Estimates from a network trained on simulations for possibly hypothetical materials (not simulated directly)

When Ba2Cu3Zn (Fmmm) is calculated with ML-hybrid DFT (HSE06), the estimated band gap is 0.0 eV. We ran ML-GW (G₀W₀@HSE06) on K2CdSnSe3S (Cm) and found that its estimated band gap is 3.3 eV. When Mn4Al5Pb5W6O40 (P21) is calculated with ML-hybrid DFT (HSE06), the estimated band gap is 1.8 eV. We ran ML-evGW0 on C4H5O3F3 (C2) and found that its estimated band gap is 10.3 eV. When cubic CaYZrTaF14 (I-43m, cubic) is calculated with ML-hybrid DFT (HSE06), the estimated band gap is 8.1 eV. When Cs6Li4O5 (P2221) is calculated with ML-hybrid DFT (HSE06), the estimated band gap is 3.1 eV. We ran ML-hybrid DFT (HSE06) on monoclinic HfGeNb4O8N4 (P21, monoclinic) and found that its estimated band gap is 3.2 eV. We ran ML-hybrid DFT (HSE06) on hexagonal ZrCl3 (zirconium trichloride) (P63/mcm, hexagonal) and found that its estimated band gap is 0.6 eV. When rhombohedral ordered In0.8Ga1.2O3 (R3, rhombohedral) is calculated with ML-hybrid DFT (HSE06), the estimated band gap is 3.3 eV. When BiTa2Te6 (C2/m) is calculated with ML-hybrid DFT (HSE06), the estimated band gap is 0.0 eV. We ran ML-hybrid DFT (HSE06) on S6GeBa5 (C2/m) and found that its estimated band gap is 2.9 eV. When orthorhombic LaBiZnO4 (P212121, orthorhombic) is calculated with ML-hybrid DFT (HSE06), the estimated band gap is 3.9 eV. We ran ML-hybrid DFT (HSE06) on Ra3SrGe2O6 (P-3m1) and found that its estimated band gap is 3.3 eV. When tetragonal ordered Al0.5Ga3.5BiSb3 (I41/amd, tetragonal) is calculated with ML-HSE06+D3, the estimated band gap is 0.5 eV. We ran ML-hybrid DFT (HSE06) on Ca3ZrIr2O8 (P-4m2) and found that its estimated band gap is 2.7 eV. When orthorhombic Cu2NiGeO4 (Pmn21, orthorhombic) is calculated with ML-hybrid DFT (HSE06), the estimated band gap is 1.4 eV.